Throughout this document, values are a machine-learned model's estimates of what the named functional would produce, not calculations or measurements. Some random noise has been added.

For a system consisting of SiGe containing the Ag interstitial and Br at a site normally held by Si as nearest neighbours, the ML-predicted HSE06 pairing energy (isolated neutral defects minus neutral pair, positive if bound) is 1.75 eV.
What does ML-predicted r2SCAN give for the dopant segregation energy (best interface site relative to the semiconductor interior, negative if the interface is preferred) of the amorphous Y2O3/SiGe(001) interface with N occupying one Si site (remark: an idealized interface; a learned potential made the glass)? -2.23 eV.
For reference, the ML-predicted HSE06 pair dissociation energy (energy needed to split the neutral pair into isolated neutral defects) for a vacancy on the N sublattice directly beside Se occupying one N site in Si3N4 is 2.4 eV.
The short answer is that the ML-predicted r2SCAN+rVV10 impurity-modified work of separation for Sn(100)/RuSi(110) (caesium chloride structure) with an amount of Ti equivalent to 1.25 ML between film and substrate (remark: this method has passed no lab check, and failed one on pairs that react) is 3.0 J/m2.
For silicon containing one Zn atom in an interstitial position attached to a vacancy with two P on neighbouring lattice sites, we find the ML-predicted HSE06 interstitial detachment energy (cost of moving the added interstitial far from the cluster, all species neutral) to be 4.67 eV.
The entry for F substituting for S adjacent to the Cu adatom in monolayer WS2 records the ML-predicted HSE06 pair binding energy (neutral charge states, negative if unbound) as 0.70 eV.
At the ML-predicted HSE06 level, the defect-pair binding energy for silicon with the Fe_i defect sitting right next to interstitial C (remark: all defects neutral) is about 1.48 eV.
Note on Ni at an interstitial site as a nearest neighbour of Ni at a site normally held by La in La2O3 (remark: all defects neutral): pairwise binding energy with ML-predicted HSE06 is 2.3 eV.
Our ML-predicted HSE06 estimate of the pair dissociation energy (energy needed to split the neutral pair into isolated neutral defects) for one Fe atom in an interstitial position adjacent to the Pd_i defect in Si (Fd-3m) is about 1.03 eV.
ML-predicted HSE06 predicts the neutral-pair binding energy (positive when the pair is more stable than its separate neutral parts) for one Ag atom in an interstitial position and Mo substituting for Sr in adjacent positions in the tetragonal SrTiO3 lattice to be 2.61 eV.
The defect-defect binding energy that ML-predicted HSE06 assigns to Mo on a host lattice site directly beside the Co-on-Ge substitution in germanium (remark: all defects neutral) is about 1.23 eV.
